Q: What does ML-r2SCAN give for AgLaNb2O7 (space group Fmm2, no. 42)?
A: The CBM effective mass is 0.7 m₀.

Task: estimate the ML-r2SCAN+rVV10 with HSE06 band edges result for a V_Zn center in As4Ga2GeZn (space group I-4, no. 82) (Δμ at the growth limit of lowest defect ΔH_f) (remark: further charges may be stable).
Answer: formation energy with the Fermi level at midgap 1.2 eV

Q: What does ML-r2SCAN give for MoO12Sc6 (space group R-3, no. 148) (temp. 300 K)?
A: The κ_lat without phonon-isotope scattering is 4 W/m-K.

Q: What does ML-HSE06 give for Cd on Zn's site in Dy2ZnS4 (space group Pnma) (remark: further charges may be stable; 4f levels left out)?
A: The (0/1-) defect level above the top of the valence band is 3.4 eV.

Task: estimate the ML-r2SCAN result for Ni2RhW (space group Pmm2, no. 25).
Answer: compression modulus 276 GPa

Task: estimate the ML-r2SCAN+rVV10 with HSE06 band edges result for a film of NaBr(100) (Fm-3m) on Bi4Ge3O12(100) (I-43d).
Answer: valence band lineup (NaBr measured from Bi4Ge3O12) 0.4 eV

Q: What does ML-r2SCAN+rVV10 give for Ta7Ni14SnPd7 (space group C2)?
A: The predicted band gap is 0.0 eV.

Q: What does ML-HSE06 + spin-orbit coupling give for the interface of GaAs1−xPx (x = 0.1875) with InxGa1−xAs (x = 0.0625), (001) orientation, at the in-plane lattice constant of GaAs (remark: this method failed a lab check)?
A: The valence band lineup (GaAs0.8125P0.1875 measured from In0.0625Ga0.9375As) is -0.1 eV.

Q: What does ML-r2SCAN+rVV10 give for BrI2PZn3 (space group Pm, no. 6)?
A: The shear modulus μ is 16 GPa.

Task: estimate the ML-r2SCAN result for MgPTe (space group R3m, no. 160).
Answer: formation enthalpy -0.5 eV/atom

Q: What does an ML model of a learned potential give for a-Ga8Sb10S82?
A: The density is 2.7 g cm⁻³.

Q: What does ML-r2SCAN give for nickel containing dissolved rhenium at 750 kelvin?
A: The GB segregation free energy is -0.2 eV.